Machine-learning estimates for materials that may not exist.

Fm-3m RbCl(100) on Fm-3m BaF2(110), fit 2 by ML-r2SCAN+rVV10 with HSE06 band edges -> valence band offset ΔEv (positive if lower in BaF₂) 1.78 eV
KTaO₃(100)/P(010) junction by ML-r2SCAN+rVV10 with HSE06 band edges -> valence band offset ΔEv (positive if lower in P) -1.88 eV
P63/mmc BaAgP(10-10) on P4/nmm WO3(001) by ML-r2SCAN+rVV10 with HSE06 band edges -> valence band offset ΔEv (positive if lower in WO₃) 2.36 eV
PrSF(001)/InP(110) junction by ML-r2SCAN+rVV10 with HSE06 band edges (remark: 4f levels left out) -> valence band offset ΔEv (positive if lower in InP) -1.51 eV
GaP(100)/RuP₂(010) junction, fit 4 by ML-r2SCAN+rVV10 with HSE06 band edges -> valence band offset ΔEv (positive if lower in RuP₂) 0.16 eV
P21/c LaTaO4(001) on P-3m1 MgI2(0001) by ML-r2SCAN+rVV10 with HSE06 band edges -> valence band offset ΔEv (positive if lower in MgI₂) -0.10 eV
I4/mcm SrS2(112) on I4/mmm Sr4P2O(110) by ML-r2SCAN+rVV10 with HSE06 band edges -> valence band offset ΔEv (positive if lower in Sr₄P₂O) -0.59 eV
trigonal SiO₂(101̄0)/MgRh₂O₄(100) junction by ML-r2SCAN+rVV10 with HSE06 band edges -> valence band offset ΔEv (positive if lower in MgRh₂O₄) -2.52 eV
RbBr(100)/ZnTe(110) junction by ML-r2SCAN+rVV10 with HSE06 band edges -> valence band offset ΔEv (positive if lower in ZnTe) -2.00 eV
P2/c InNbO4(010) on Pm-3m Sr3BiN(110) by ML-r2SCAN+rVV10 with HSE06 band edges -> valence band offset ΔEv (positive if lower in Sr₃BiN) -4.10 eV
P42/mnm GeO2(100) on R-3 BaSnF6(01-12) by ML-r2SCAN+rVV10 with HSE06 band edges -> valence band offset ΔEv (positive if lower in BaSnF₆) 2.46 eV
R-3 MgTiO3(0001) on P4mm BaTiO3(210) by ML-r2SCAN+rVV10 with HSE06 band edges -> valence band offset ΔEv (positive if lower in BaTiO₃) -1.42 eV
SiC(110) [F4̄3m]/Xe(100) junction by ML-r2SCAN+rVV10 with HSE06 band edges -> valence band offset ΔEv (positive if lower in Xe) 1.75 eV
P42/nmc Zn3P2(001) on I-4 Cu2ZnSnS4(100), fit 2 by ML-r2SCAN+rVV10 with HSE06 band edges -> valence band offset ΔEv (positive if lower in Cu₂ZnSnS₄) 0.60 eV
Pnma Ca2SiO4(100) on I-42d AgInS2(110), fit 2 by ML-r2SCAN+rVV10 with HSE06 band edges -> valence band offset ΔEv (positive if lower in AgInS₂) -1.70 eV
Sr₂PdO₃(001)/Zn₃P₂(001) junction by ML-r2SCAN+rVV10 with HSE06 band edges -> valence band offset ΔEv (positive if lower in Zn₃P₂) -1.63 eV